Task: estimate the ML-r2SCAN with spin–orbit coupling result for Na$_2$TlPuBr$_6$ (#146).
Answer: valence spin splitting coefficient α 0.143 eV Å